Surrogate-model predictions

Crystal; Space group; Case; Method; Remark; (4+/3+) charge transition level below the CBM [eV]
monoclinic hafnium dioxide; P21/c, no. 14; Fe_Hf-Hf_O pair; estimated HSE06; shallow levels aren't counted; 3.27